Machine-learning estimates, not calculations

With ML-HSE06, we obtain for a nearest-neighbor pair of interstitial F and Mg on the Ge site in α-quartz GeO2 a binding energy of the pair in charge state -1 of 1.27 eV. With estimated HSE06, we obtain for Be on Zn's site next to Sn on Zn's site in zinc-blende ZnS (F-43m) (remark: shallow levels aren't counted) a 0/-2 level, VBM-referenced of 3.35 eV. With estimated HSE06, we obtain for a complex of yttrium replacing an indium atom and an iron interstitial in cubic InP (F-43m) a fixed-charge binding energy for Y_In(0) + Fe_i(0) → Y_In–Fe_i(0) of 0.15 eV. With ML-HSE06, we obtain for the C_Hf-Cu_Hf complex in monoclinic HfO2 (P21/c) a binding energy (positive if they attract) (C_Hf(0) + Cu_Hf(-3) → C_Hf–Cu_Hf(-3)) of 1.18 eV. With ML-estimated HSE06, we obtain for the Mo_Sn-Zr_Sn complex in rutile SnO2 (P42/mnm) a complex binding energy for total charge +2 of 0.21 eV. Calculations on a nearest-neighbor pair of interstitial H and interstitial Fe in wurtzite GaN (P63mc) with ML-predicted HSE06 yield a binding energy of the pair in charge state +1 of 0.79 eV. With ML-estimated HSE06, we obtain for Zn substituting for Mg next to an extra, interstitial C atom in periclase (MgO) (remark: shallow levels aren't counted) a 0/-1 ionization level above the VBM of 4.69 eV. Calculations on the 1NN complex of a single Bi atom replacing C with Ca at a site normally held by C in 4H-SiC (P63mc) with surrogate HSE06 yield a binding energy (positive if they attract) (Fermi level at the conduction band's bottom) of 0.21 eV.